Machine-learning estimates for possibly hypothetical materials.

We ran ML-hybrid DFT (HSE06) on Gd2Mo4O15 (P21/c, no. 14) and found that its index of refraction is 1.8.